Estimates, from a fitted model

Columns: ML-estimated Debye temperature [K]; ML-estimated bulk modulus K [GPa]
HfTlIBr₄ is 106 13
Fe0.2475Cr0.0025TiS2 is 410 75
Cs(MgSe)₂ is 208 27
Yb-Rh compound YbRh is 208 120
La-Sn compound LaSn₆ is 197 52
niobium vanadium silicide Nb₂V₃.₃Si₀.₇ is 427 190
yttrium sulfide Y₅S₄ is 336 90
Na₂Ti₂Sb₂O₀.₄S₀.₆ (No. 139) is 202 45